Sr4Mg2N3ClF2 [P422] by ML-r2SCAN => hole effective mass m_p* 3.04 m0
PbFe2O4 [Ama2, orthorhombic] by ML-r2SCAN => hole effective mass m_p* 4.0 m0
Ga4Fe6Ag5Bi5S40 [P1, triclinic] by ML-r2SCAN+U => hole effective mass m_p* 4.4 m0
LaCrO4 [I4122, tetragonal] by ML-r2SCAN+U => hole effective mass m_p* 5.7 m0
Tl2ReO5 [P1, triclinic] by ML-r2SCAN+U => hole effective mass m_p* 3.5 m0
Hf3ScNbZn3Ge2O17 [P-1, triclinic] by ML-r2SCAN => hole effective mass m_p* 4.0 m0
C6H15F4NS [P-1] by ML-r2SCAN+rVV10 => hole effective mass m_p* 13.6 m0
Cs9K2Rb6H17 [Pbcm, orthorhombic] by ML-r2SCAN+rVV10 => hole effective mass m_p* 1.21 m0
Y2AlP3Se2S10 [Ama2, orthorhombic] by ML-r2SCAN => hole effective mass m_p* 2.72 m0
C8H8FNO [Cc, monoclinic] by ML-r2SCAN+rVV10 => hole effective mass m_p* 8.5 m0
Cs4Ba2Br9Cl [Pmn21, orthorhombic] by ML-r2SCAN+rVV10 => hole effective mass m_p* 7.5 m0
KPHSe3 [C2/m, monoclinic] by ML-HSE06 with spin-orbit coupling where it matters, averaged at 300 K, over all directions => average hole effective mass (HSE06) 0.84 m0
PbSn2Te3 [Cmc21] by ML-r2SCAN+rVV10 => hole effective mass m_p* 0.33 m0
CaSn2B4Se8O [P1, triclinic] by ML-r2SCAN+rVV10 => hole effective mass m_p* 0.86 m0
CuInSb2Se5 [P21/c, monoclinic] by ML-r2SCAN+rVV10 => hole effective mass m_p* 1.07 m0
Rb3SbN6 [P21/c, monoclinic] by ML-r2SCAN+rVV10 => hole effective mass m_p* 9.9 m0
K2TeI4Se2 [C2/m, monoclinic] by ML-r2SCAN+rVV10 => hole effective mass m_p* 0.72 m0
C10H6Sb4 [P21/c, monoclinic] by ML-r2SCAN+rVV10 => hole effective mass m_p* 0.96 m0
TlSrTaS4 [P21/m, monoclinic] by ML-r2SCAN+rVV10 => hole effective mass m_p* 1.26 m0
K2Cu3As4O12 [C2/m, monoclinic] by ML-r2SCAN => hole effective mass m_p* 4.5 m0
La3O4Cl [Cmcm, orthorhombic] by ML-r2SCAN => hole effective mass m_p* 3.07 m0
Rb3SrCd2Cl9 [P-31m] by ML-r2SCAN+rVV10 => hole effective mass m_p* 2.40 m0
SrNbF7 [P21/m, monoclinic] by ML-r2SCAN => hole effective mass m_p* 7.1 m0
Mn2Hf3S8 [C2/m, monoclinic] by ML-r2SCAN => hole effective mass m_p* 1.61 m0
Al35O3N33 [P3m1, trigonal] by ML-r2SCAN => hole effective mass m_p* 3.4 m0
SrSe2 [I4/mcm] by ML-r2SCAN => hole effective mass m_p* 0.46 m0
Na4Zr5O12 [P-3m1] by ML-r2SCAN => hole effective mass m_p* 2.15 m0
pyrite-type SnN2 by ML-r2SCAN => hole effective mass m_p* 0.57 m0
Sr4Ta2O9 [C2, monoclinic] by ML-r2SCAN => hole effective mass m_p* 10.7 m0
GeI2F2 [Cmmm] by ML-r2SCAN+rVV10 => hole effective mass m_p* 0.84 m0
Ba4Cu3SnO9 [Pm-3n, cubic] by ML-r2SCAN => hole effective mass m_p* 0.82 m0
TiGe2N4 [I-42d, tetragonal] by ML-r2SCAN => hole effective mass m_p* 1.62 m0